Hf12Zr2Sc6CuAg (#119) | ML-r2SCAN | room-temperature resistivity 131 uOhm cm
MgAu6Al5 (#65) | ML-r2SCAN | room-temperature resistivity 12.5 uOhm cm
Sr3Al2Si2 (#71) | ML-PBEsol | room-temperature resistivity 57 uOhm cm
TiPt3 (#194) | ML-r2SCAN | room-temperature resistivity 28.3 uOhm cm